Estimates, from a fitted model

compound | ML-estimated thermal conductivity [W/(m K)]
Ca0.6Sr0.4F2, 4.12
Ca1.008Mg0.984Fe0.0047Ge0.0003Mn0.003C2O6, 5.7
KGePS4, 1.30
La0.06Ce0.94VO4, 3.08
Cu2.4Ag0.6AsS4, 1.12
LiY0.23Lu0.77F4, 3.80
Sm4SiSe8O24, 1.34
NaLaTi1.94Ge0.06O6, 2.13
Li0.81Ag0.19InSe2, 2.17
K2Pd0.99Co0.01Br4, 1.01
BiKZn (P4/nmm, No. 129), 1.75
WS0.04Se1.96, 27.0
Rb3Dy2I6Br3, 0.442
ordered Cd0.125Hg0.875Te, 0.86
Ge0.8Si0.2O2, 6.4
Cs6GaAs3, 0.463